Machine-learning estimates, not calculations

With ML-predicted r²SCAN+rVV10, we obtain for rock-salt TmN (100) covered by rock-salt MgO (100) an interface separation energy of 0.64 J/m2. With ML-predicted r²SCAN+rVV10, we obtain for orthorhombic BaCu2Se2 (101) covered by β-PbF2 (111) an interface separation energy of 0.88 J/m2. With ML-predicted r²SCAN+rVV10, we obtain for rhombohedral RbTmO2 (10-14) covered by hexagonal Mg (10-11) (remark: this method failed a lab check: work of separation) an interface separation energy of 0.82 J/m2. With ML-predicted r²SCAN+rVV10, we obtain for trigonal La2O3 (0001) covered by tetragonal FePt (001) (remark: this method failed a lab check: work of separation) an interface separation energy of 1.54 J/m2.